Estimated by a model fitted to DFT

Within ML-predicted r2SCAN+rVV10, Fm-3m Au(111) on P2/c NiWO4(120) (remark: this method failed a lab check: work of separation) is found to have a W_sep of 0.71 J/m2.
I41/amd YSi2(001) on P4/nmm LaCuOSe(102) was studied in ML-predicted r2SCAN+rVV10 (remark: this method failed a lab check: work of separation), where its W_sep equals 1.33 J/m2.
orthorhombic Nb5B6(010) on a bcc Li(100) substrate was studied in ML-predicted r2SCAN+rVV10, where its W_sep equals 2.15 J/m2.
Pnma CsPbBr3(010) on P-3m1 La2O2S(01-11) was studied in ML-predicted r2SCAN+rVV10, where its W_sep equals 0.64 J/m2.
Within ML-predicted r2SCAN+rVV10, rock-salt KF(100) on a cubic BeSe(110) substrate is found to have a W_sep of 0.23 J/m2.
Within ML-predicted r2SCAN+rVV10, tetragonal CrO2(110) on a fcc Al(110) substrate is found to have a W_sep of 3.21 J/m2.
Mg(0001) on HfSi(111) (FeB structure) was studied in ML-predicted r2SCAN+rVV10 (remark: this method has passed no lab check, and failed one on pairs that react), where its W_sep equals 1.86 J/m2.
Within ML-predicted r2SCAN+rVV10, cubic ZrRu(110) on an orthorhombic Sr2Nb2O7(010) substrate (remark: this method failed a lab check: work of separation) is found to have a W_sep of 2.03 J/m2.
Sr(111) on Al-ended Nb2AlC(0001) (211 MAX structure) was studied in ML-predicted r2SCAN+rVV10 (remark: this method has passed no lab check, and failed one on pairs that react), where its W_sep equals 1.72 J/m2.
CoAl(110) bonded to Nb2O5(111) was studied in ML-predicted r2SCAN+rVV10 (remark: this method failed a lab check: a work of adhesion's change between two substrates), where its W_sep equals 1.35 J/m2.
rock-salt TbTe(100) on a Mn5Si3-type Y5Si3(10-10) substrate was studied in ML-predicted r2SCAN+rVV10, where its W_sep equals 1.44 J/m2.
Within ML-predicted r2SCAN+rVV10, fcc Pt(100) on a L12 ScRh3(100) substrate is found to have a W_sep of 5.63 J/m2.
Fd-3m LaRh2(110) on Pnma GaO2H(100) was studied in ML-predicted r2SCAN+rVV10 (remark: this method failed a lab check: work of separation), where its W_sep equals 1.1 J/m2.
Fm-3m Rh2P(110) on Pm-3m SrHg(111) was studied in ML-predicted r2SCAN+rVV10, where its W_sep equals 2.07 J/m2.
cubic Mo3Ge(100) on a cubic SrF2(111) substrate was studied in ML-predicted r2SCAN+rVV10 (remark: this method failed a lab check: work of separation), where its W_sep equals 0.71 J/m2.
Within ML-predicted r2SCAN+rVV10, cubic AcH2(110) on a cubic PbSe(110) substrate (remark: this method failed a lab check: work of separation) is found to have a W_sep of 1.29 J/m2.